Machine-learning estimates, not calculations

At the ML-estimated r2SCAN+rVV10 level, Mg(10-11) on Fe4N(100) shows a W_sep of 2.41 J/m2.